Neither calculated nor measured, every value below is a machine-learned model's estimate of what the named method would find. Some random noise has been added.

ML-estimated HSE06 predicts the pair binding energy for Ba occupying one Cu site adjacent to a single Li atom replacing Cu in cuprite Cu2O (remark: all defects neutral) to be 1.00 eV.
If ML-estimated HSE06 is used for substitutional vanadium on the Al site and a vacancy left by a missing Al atom side by side in wurtzite AlN (remark: all defects neutral), the resulting defect-defect binding energy is 5.5 eV.
Applied to an extra Ag atom between lattice sites adjacent to the Ca_Ga substitutional defect in β-Ga2O3, ML-estimated HSE06 gives the association energy (energy released on pairing, with all species neutral) as 3.9 eV.
When a defect pair in monolayer MoS2 with one Ru atom adsorbed on the sheet next to a single In atom replacing Mo is treated with ML-estimated HSE06, the neutral-pair binding energy is about 2.9 eV.
The table lists the ML-estimated HSE06 binding energy (cost of moving the two defects far apart, all species neutral) for the first-neighbour pair formed by an extra Li atom between lattice sites and an interstitial W atom in Ga2O3 (C2/m) as -0.26 eV.
For reference, the ML-estimated HSE06 association energy (energy released on pairing, with all species neutral) for one Cu atom in an interstitial position with one Mn atom in an interstitial position as its nearest neighbour in fluorite CeO2 is 0.70 eV.
ML-estimated HSE06 puts the pair binding energy (neutral charge states, negative if unbound) for As on the O sublattice in the first coordination shell of the Al interstitial in SrTiO3 at 4.0 eV.
For the nearest-neighbour configuration of a single Mn interstitial and a single Sb atom replacing O in ZnO (P63mc), ML-estimated HSE06 gives the complex binding energy (sum of the two neutral formation energies minus that of the neutral pair) as 2.1 eV.
Within ML-estimated HSE06, the defect-pair binding energy (all species neutral, positive for attraction) for a defect pair in ZrSiO4 with substitutional Ni on the Si site next to a vacant Zr site comes to about 1.5 eV.
The pair dissociation energy (energy needed to split the neutral pair into isolated neutral defects) for zinc-blende BAs containing an interstitial Cr atom and the Na_B substitutional defect as nearest neighbours, according to ML-estimated HSE06, is 3.0 eV.
The value we adopt for the ML-estimated HSE06 pair stabilization energy (energy saved by combining two neutral defects into a neutral complex) of a defect pair in zinc-blende GaP with a single Pd interstitial next to Nb on the Ga sublattice is about 1.0 eV.
The entry for the centre in InGaAs2 resulting from the capture of the Cl interstitial by the In vacancy records the ML-estimated HSE06 pairing energy (isolated neutral defects minus neutral pair, positive if bound) as 1.75 eV.
